ML-DFT-r2SCAN predicts that KBe2F5 (C2) has a valence-band density-of-states effective mass of 17.2 mₑ.
ML-r2SCAN+rVV10 predicts that CsRbSc2Se4 (P-6m2) has a valence-band density-of-states effective mass of 1.59 mₑ.